Surrogate-model predictions

SiC, Mg_Si-V_Si pair in charge state -2, 4H
functional: ML-HSE06
kinetic barrier to long-range diffusion: 3.87 eV